Task: estimate the ML-r2SCAN+rVV10 result for rhombohedral Cl₆CsRe (R3̄).
Answer: ΔEf -1.31 eV atom⁻¹

Task: estimate the ML-r2SCAN+rVV10 result for a tetragonal Ta₂B (001)/rhombohedral Ca₂Pt₃O₈ (0001) junction (remark: this method failed a lab check).
Answer: work of interfacial separation 5.57 J/m2

Task: estimate the ML-HSE06 result for a N monovacancy in tetragonal magnesium cyanamide (MgCN₂) (I4̄2d) (remark: further charges may be stable).
Answer: (1+/0) CTL above the VBM 3.94 eV

Task: estimate the ML-r2SCAN+rVV10 with HSE06 band edges result for a tetragonal Cs₂HgO₂ (110)/CdTiO₃ (110) [Pm3̄m] heterostructure, lattice match 2.
Answer: band offset VBM(Cs₂HgO₂) − VBM(CdTiO₃) 0.69 eV

Task: estimate the ML-r2SCAN result for trigonal AlNaS₂Se₆ (P3̄1c).
Answer: shear elastic modulus 9.3 GPa

Task: estimate the ML-r2SCAN+rVV10 result for orthorhombic O₉Ti₃Y₂ (Pna2₁).
Answer: ΔEf -3.62 eV atom⁻¹

Task: estimate the ML-r2SCAN result for orthorhombic Au₄LaSi₂ (Cmmm).
Answer: shear elastic modulus 36.6 GPa

Task: estimate the ML-r2SCAN result for the (110) surface of PdSc (P213).
Answer: workfunction 3.50 eV